Formula & Symmetry & Method & ω$_{p}$ [eV] \\
\hline
In$_{3}$Fe$_{2}$Mn & P2/m & ML-DFT-r2SCAN & 3.31 \\